Estimates from a network trained on simulations for real and hypothetical materials

ML-DFT (r2SCAN) gives a neutral C vacancy in La4SiC8 (P21/c) (C-rich) a ΔEf of 0.8 eV.
ML-DFT (r2SCAN) predicts that a neutral Se vacancy in LiScSeS (P3m1) (Se-rich) has a ΔEf of 4.4 eV.
ML-r2SCAN+rVV10 gives a neutral strontium-site vacancy in strontium trisulfide (SrS₃) (#25) (Sr-rich) a ΔEf of 6.2 eV.
ML-r2SCAN+rVV10 predicts that a neutral Ga vacancy in BGaP2 (I-42d) (Ga-rich) has a ΔEf of 4.4 eV.
ML-DFT (r2SCAN) gives a neutral Rh vacancy in Si4Ni7Pt2Rh (Pnma) (Rh-rich) a ΔEf of 1.6 eV.
ML-DFT (r2SCAN) gives a neutral cobalt-site vacancy in Al-Co-Ga compound Al₂CoGa (#44) (Co-rich) a ΔEf of 1.4 eV.
ML-DFT (r2SCAN) gives a neutral O vacancy in LiAc2TaO6 (P21/c) (O-rich) a ΔEf of 6.9 eV.
ML-DFT (r2SCAN) gives a neutral oxygen-site vacancy in calcium palladium oxide Ca₃Pd₂O₇ (#36) (O-rich) a ΔEf of 1.7 eV.
ML-DFT (r2SCAN) predicts that a neutral oxygen-site vacancy in magnesium orthosilicate (Mg₂SiO₄) (#148) (O-rich) has a ΔEf of 6.3 eV.
ML-DFT (r2SCAN) predicts that a neutral Ni vacancy in Sr16Ni9P4Ir3 (Pmm2) (Ni-rich) has a ΔEf of 0.1 eV.
ML-DFT (r2SCAN) predicts that a neutral tellurium-site vacancy in InZrSr₃Te₄As₃ (#1) (Te-rich) has a ΔEf of 1.5 eV.
ML-DFT (r2SCAN) gives a neutral O vacancy in BiVO4 (C2/c) (O-rich) a ΔEf of 3.9 eV.